glassy Al0.5Ta0.38Zr0.12O0.776N0.776 by ML-r²SCAN+rVV10 (remark: a learned potential made the glass) -> mass density (ρ) 6.32 g/cc
PrPt2(111) [Fd-3m]/Ca3PN(100) [Pm-3m] stack, coincidence cell 3 by ML-r²SCAN+rVV10 with HSE06 band edges (remark: this method failed a lab check; 4f levels left out) -> electron Schottky barrier 1.05 eV
glassy Mg25Sb4Te71 by ML-r²SCAN+rVV10 (remark: a learned potential made the glass) -> mass density (ρ) 5.12 g/cc
glassy 92.5ZnO·7.5B2O3 by ML-r²SCAN+rVV10 (remark: a learned potential made the glass) -> formation energy per atom -1.70 eV per atom
Hg4Cd13Cs4S19 (P2_1/c, monoclinic) by ML-r²SCAN+rVV10 -> electron effective mass m* 0.253 m₀
ordered Cs1.6Rb2.4TeO5 (P-1, triclinic) by ML-DFT (r2SCAN) -> ε_s 9.8
Ru3Zr2Y (P-3m1, trigonal) by ML-DFT (r2SCAN) -> bulk modulus K 167 GPa
InGaP2(001)/FeAl interface by ML-DFT (r2SCAN) -> interface energy E_int 0.69 J/m²
Y2AgGe8Ir6Os3 (P-42m, tetragonal) by ML-DFT (r2SCAN) -> plasma frequency 2.99 eV
I dissolved in Al at 450 K by ML-DFT (r2SCAN) -> grain-boundary segregation free energy ΔG_seg -1.81 eV
TiAmNaO4 (P2_1/m, monoclinic) by ML-DFT (r2SCAN) -> bulk modulus K 68 GPa
Al0.8125Ga0.1875P/AlAs0.9375P0.0625 interface, coherently strained to (001)-oriented GaAs0.0625P0.9375 by ML-HSE06 + SOC (remark: this method failed a lab check) -> valence-band offset (Al0.8125Ga0.1875P minus AlAs0.9375P0.0625) -0.57 eV
V2MnGa (F-43m) by ML-r²SCAN, quasi-harmonic to first order -> r²SCAN orientation-averaged coefficient of linear thermal expansion at 300 K 11.8 ×10⁻⁶ K⁻¹
AlScB3 (R-3m, rhombohedral) by ML-DFT (r2SCAN) -> predicted energy gap 0.00 eV
Bi2AsTe2SI3 (P3m1, trigonal) by ML-DFT (r2SCAN) -> ΔE_f -0.30 eV per atom
glassy 60B2O3·33In2O3·7P2O5 by ML-r²SCAN+rVV10 (remark: a learned potential made the glass) -> formation energy per atom -2.29 eV per atom
La7Ti10Ge2Rh11 (Cm, monoclinic) by ML-DFT (r2SCAN) -> bulk modulus K 106 GPa
Ag(111) on NaCl(110) (rock salt structure) by ML-r²SCAN+rVV10 (remark: this method failed a lab check) -> work of interfacial separation per unit area 0.45 J/m²
Sn4Pd3SrO12 (211) (Im-3, cubic) by ML-DFT (r2SCAN) -> surface energy γ 1.51 J/m²
NbTlOCl4 (110) (C222_1, orthorhombic) by an ML model of the study of adsorption in HSE06+D4 (starting from r²SCAN+rVV10's structures) -> ΔE_H* (HSE06+D4) 0.34 eV
MoCdCa2O6 (P2_1/c, monoclinic) by ML-DFT (r2SCAN) -> ε_s 32.9
single-layer h-BN contacted by Ag(110) by ML-r²SCAN+rVV10 -> unrelaxed work of adhesion 0.39 J/m²
Co4Si3 (P21) by ML-DFT (r2SCAN) -> predicted energy gap 0.00 eV
GaN/a-La0.8In0.2O1.5 interface by ML-r²SCAN with hybrid band edges (remark: a learned potential made the glass; this method failed a lab check) -> conduction-edge offset (barrier for electrons) 0.84 eV